Estimated by a model fitted to DFT

Calculations on LaRu2(110) on a triclinic HZO(001) [baddeleyite (001)] substrate with estimated r²SCAN+rVV10 (remark: this method failed a lab check: work of separation) yield an interfacial work of separation of 2.06 J m-2. Calculations on SrBiO3(011) on a silicon carbide (111)B (F-43m) substrate with estimated r²SCAN+rVV10 yield an interfacial work of separation of 2.65 J m-2. Calculations on HoTl(111) on a cobalt disilicide (110) substrate with estimated r²SCAN+rVV10 yield an interfacial work of separation of 2.75 J m-2. With estimated r²SCAN+rVV10, we obtain for diplatinum silicide (101) on a lithium hexafluorozirconate (10-10) substrate (remark: this method failed a lab check: work of separation) an interfacial work of separation of 0.36 J m-2.